| crystal | space group | case | theory | percent of lattice heat conduction due to interband phonon tunneling |
|---|---|---|---|---|
| CoSnTa2O8 | Cmmm | at 300 K | ML-r2SCAN+U | 4 |
| Hf2Mg2TiV2O13 | #143 | T = 300 K | ML-r2SCAN | 26 |
| LiNaThF6 | P-3 | at 300 K | ML-r2SCAN | 26 |
| SrZn2S3 | P212121 | at 300 K | ML-r2SCAN | 20 |